ML-r2SCAN+rVV10 gives paired Pm-on-Tm and Tm-on-Pm antisites in La$_4$PmTm$_3$Se$_8$ (R-3m) (charge: 0) a defect formation energy E$_{form}$ of a closely spaced antisite pair of -0.1 eV. ML-DFT (r2SCAN) gives CsCu$_6$S$_6$ (Cm) a plasma energy of 2.3 eV. ML-r2SCAN and r2SCAN+rVV10 gives Ca$_2$Al$_2$S$_5$ (P-3m1) an ε(0) of 8. ML-r2SCAN+rVV10 with HSE06 band edges predicts that a cubic Au(111) contact on rhombohedral NiCl$_2$(0001) (remark: this method failed a lab check) has an n-SBH of 1.3 eV. ML-r2SCAN+rVV10 predicts that CdSb$_2$ (P4$_3$2$_1$2) has a m$_e$* of 0.26 m0. ML-r2SCAN+rVV10 gives Ba$_4$N$_2$Cl (R-3m) a bulk elastic modulus of 26 GPa. ML-DFT (r2SCAN) gives the (010) face of GdY$_{17}$FeLa$_5$O$_{36}$ (Cm) a surface energy γ of 1.3 J m⁻². ML-DFT (r2SCAN) predicts that Ta2Se on CdTe(110) has an interface energy of 0.2 J m⁻².